Estimates from a network trained on simulations for materials that may not exist (not simulated directly):

compound, space group, system, theory, activation barrier for hopping [eV]
cubic CdMg3STe3, No. 216, "V_Mg migration, ion charge: 2, path: the easiest", ML-r²SCAN on a learned potential's paths, 0.74
rhombohedral barium metasilicate, No. 160, "V_Ba migration, ion charge: 2, path: the easiest", ML-r²SCAN on a learned potential's paths, 2.63
tetragonal Ag2CaSiTe4, No. 121, "V_Ag migration, ion charge: 1, path: the easiest", ML-r²SCAN+rVV10 on a learned potential's paths, 0.38
Ba2Sr2OSe2F2, I4/mmm, "Ba migration by the vacancy mechanism, charge: 2, path: the easiest", ML-HSE06 on a learned potential's paths, 1.14
Ti2GaN, R-3m, "N migration by the vacancy mechanism, path: the easiest", ML-r²SCAN on a learned potential's paths, 3.33
orthorhombic B2CuSr, No. 63, "V_Sr migration, ion charge: 2, path: the easiest", ML-r²SCAN on a learned potential's paths, 0.83
rhombohedral bismuth telluride, No. 166, "V_Bi migration, ion charge: 3, path: the easiest", ML-HSE06 on a learned potential's paths, 1.38
Y2TiO2, I4/mmm, "O migration by the vacancy mechanism, path: the easiest", ML-r²SCAN on a learned potential's paths, 1.86
hexagonal ordered W0.5Mo0.5C, No. 187, "V_C migration, path: the easiest", ML-r²SCAN on a learned potential's paths, 3.56
orthorhombic AsInS3, No. 62, "diffusion of interstitial In, ion charge: 3, path: the easiest", ML-r²SCAN+rVV10 on a learned potential's paths, 0.64
BaAs(PO4)2, C2/m, "Ba migration by the interstitial mechanism, charge: 2, path: the easiest", ML-r²SCAN on a learned potential's paths, 1.58
orthorhombic ruthenium tetroxide, No. 21, "diffusion of interstitial O, ion charge: 2, path: the easiest", ML-HSE06 on a learned potential's paths, 0.85
tetragonal ordered In0.5Ga0.5Te, No. 140, "diffusion of interstitial Ga, ion charge: 2, path: the easiest", ML-HSE06 on a learned potential's paths, 0.57
orthorhombic BaSc2Se4, No. 59, "V_Se migration, ion charge: -2, path: the easiest", ML-r²SCAN+rVV10 on a learned potential's paths, 1.11
rhombohedral S6Ti3W, No. 148, "diffusion of interstitial S, path: the easiest", ML-r²SCAN on a learned potential's paths, 0.62
Ga3Pb, Pmmn, "Ga migration by the vacancy mechanism, path: the easiest", ML-r²SCAN on a learned potential's paths, 0.19
tetragonal manganese cobaltite, No. 91, "diffusion of interstitial O, path: the easiest", ML-r²SCAN on a learned potential's paths, 0.49
cubic Sn3Zn, No. 225, "V_Sn migration, path: the easiest", ML-r²SCAN on a learned potential's paths, 0.16
orthorhombic Bi2Zr, No. 63, "V_Bi migration, path: the easiest", ML-r²SCAN on a learned potential's paths, 0.50
monoclinic O32PtSi15, No. 12, "V_O migration, ion charge: -2, path: the easiest", ML-HSE06 on a learned potential's paths, 2.19
hexagonal Ga6Ir4Y, No. 187, "V_Ga migration, path: the easiest", ML-r²SCAN on a learned potential's paths, 0.90
monoclinic Bi2Ni2S5, No. 12, "diffusion of interstitial Bi, ion charge: 1, path: the easiest", ML-r²SCAN on a learned potential's paths, 0.71
Li3PS4, P-43n, "Li migration by the interstitial mechanism, charge: 1, path: the easiest", ML-r²SCAN on a learned potential's paths, 0.33
rhombohedral LaO3Sr, No. 148, "V_Sr migration, ion charge: 2, path: the easiest", ML-r²SCAN on a learned potential's paths, 1.38
tetragonal Al2Ba3O5S, No. 123, "diffusion of interstitial Ba, ion charge: 2, path: the easiest", ML-r²SCAN on a learned potential's paths, 0.45
tetragonal cadmium silicon phosphide, No. 122, "diffusion of interstitial Cd, ion charge: 2, path: the easiest", ML-HSE06 on a learned potential's paths, 0.18
YGaO3, R-3c, "Y migration by the interstitial mechanism, charge: 3, path: the easiest", ML-r²SCAN on a learned potential's paths, 1.12
FeNbO4, P2/c, "Fe migration by the vacancy mechanism, charge: 3, path: the easiest", ML-r²SCAN on a learned potential's paths, 1.97
orthorhombic In5LaNi2, No. 71, "diffusion of interstitial In, path: the easiest", ML-r²SCAN on a learned potential's paths, 0.29
tetragonal CoCuSn2Zr2, No. 122, "diffusion of interstitial Cu, path: the easiest", ML-r²SCAN on a learned potential's paths, 0.84
monoclinic C2F5LaN4Ra3, No. 8, "diffusion of interstitial F, ion charge: -1, path: the easiest", ML-r²SCAN on a learned potential's paths, 0.36
monoclinic Cs2NiS4V, No. 15, "diffusion of interstitial vanadium, ion charge: 2, path: the easiest", ML-r²SCAN on a learned potential's paths, 0.94